Estimates, from a fitted model

Columns: ML-estimated formation enthalpy [eV per atom]; ML-estimated point of fusion [K]; ML-estimated bulk modulus [GPa]
CuI2, -0.23, 649, 17.6
Eu2Mn2O7, -2.69, 1925, 205
IGe2, -0.14, 750, 26.1
Tl(AgS)2, -0.19, 838, 39.2
VCr2 (Fd-3m), -0.01, 1985, 223
VCo2Pb, 0.06, 1368, 164
MgAs2 (P63/mmc), -0.40, 1033, 40.0
Na0.05Li0.95BeF3, -3.41, 747, 38.2
LiBrO3, -0.74, 567, 30.4
LaAl5, -0.33, 1431, 74
CeZrAg4F11, -2.75, 952, 63
Nd2O9TeTm2, -3.23, 2186, 158
BaBi2Cl8, -1.55, 729, 25.7
Ca2BO3Br, -3.04, 1641, 65
Ti0.73Nb0.27O0.0021, -0.04, 1687, 114
KSn2, -0.26, 804, 23.2
Tl2Ni3I2Cl6, -0.88, 790, 20.1
V2S, -0.76, 1908, 155
Gd0.9Y0.1CoO2.968, -2.62, 2031, 190
BaI2(H2O)2, -1.40, 650, 19.6
CaCu2 (Imma), -0.12, 967, 62
LiAlH2CO5, -2.07, 846, 44.4
Yb5Ga4, -0.55, 1086, 50
Nd9Ga3NiSeO22, -3.06, 1997, 137
Tl2PdF4, -1.73, 752, 27.5
LuOF (R-3m), -4.18, 2402, 148
Cs2MgCdCl6, -2.08, 907, 32.9
Rb3P5O14, -2.49, 927, 30.0
LiMnTe, -0.69, 1218, 31.5
Cl10CoSi2, -1.34, 427, 12.6
DyNiAl, -0.59, 1464, 94
F4GaNa, -3.01, 960, 51